| Formula | Symmetry | Method | Remark | Result |
|---|---|---|---|---|
| P31c Si3N4(10-10) on Pn-3m SiC2N4(100) | - | ML-r²SCAN+rVV10 | this method failed a lab check | ideal work of separation (W_sep) 2.02 J m-2 |
| tantalum tin phosphide (TaSnP) | Pnnm | ML-DFT-HSE06 | - | predicted band gap 0.00 eV |
| Sr6TbGa(BO3)6 | P1 | ML-DFT-r2SCAN | - | direction-averaged phonon thermal conductivity of the isotopically pure crystal at 300 K from the Boltzmann transport equation with r2SCAN 1.62 W/mK |
| a-SiO2/a-HfO2 heterostructure with a ternary oxide interlayer of 50 cation% Gd and 50 cation% Ti | - | ML-DFT-r2SCAN | a learned potential made the glass; this method failed a lab check; the HfO2 is largely crystalline | shift in threshold voltage -0.221 V |